Rough figures, taken from calculations and perturbed at random

approximate HSE06 run on m-HfO2, W on Hf's site next to Y on Hf's site finished: transition level above valence band (+1/0) = 3.07 eV
approximate HSE06 run on α-quartz SiO2, F interstitial paired with a F_i interstitial (remark: the host may rearrange around F_i–F_i(0)) finished: 0/-2 charge-state transition energy above the VBM = 2.98 eV